Estimated by a model fitted to DFT

[ML-r²SCAN+rVV10] rhombohedral PdCoO2(01-15)/monoclinic Cu6Sn5(100) interface: work of separation = 2.64 J/m²
[ML-r²SCAN+rVV10] P4mm PbTiO3(210) on Cmc21 BaZnF4(010): work of separation = 0.9 J/m²